Q: What does ML-G0W0 with spin-orbit coupling give for AgAlCdS4Zn (space group No. 82)?
A: The predicted band gap is 3.01 eV.

Q: What does ML-HSE give for Bi3H8O24Ta5 (space group No. 146)?
A: The predicted band gap is 4.12 eV.

Task: estimate the ML-HSE06+D3 result for AgCrNpS4 (space group No. 74).
Answer: predicted band gap 1.66 eV

Q: What does ML-HSE give for HfMoSe4 (space group No. 187)?
A: The predicted band gap is 0.61 eV.

Task: estimate the ML-HSE result for Hf12In3Mn2N10 (space group No. 35).
Answer: predicted band gap 0.00 eV

Q: What does ML-HSE give for MgAuP2 (space group Cmc21)?
A: The predicted band gap is 0.00 eV.

Task: estimate the ML-HSE result for NaAlVO4F (space group C2/c).
Answer: predicted band gap 4.95 eV

Task: estimate the ML-HSE result for Sr7CaRu8F48 (space group P-1).
Answer: predicted band gap 2.05 eV

Q: What does ML-HSE give for BaGaNaO6Te (space group No. 216)?
A: The predicted band gap is 1.69 eV.

Task: estimate the ML-HSE result for stannite Ag2CdS4Sn.
Answer: predicted band gap 1.31 eV

Q: What does ML-HSE give for La4SeSn4 (space group No. 12)?
A: The predicted band gap is 0.00 eV.

Q: What does ML-DD-RSH-CAM with spin-orbit coupling give for PbS4Sr3 (space group No. 139)?
A: The predicted band gap is 2.16 eV.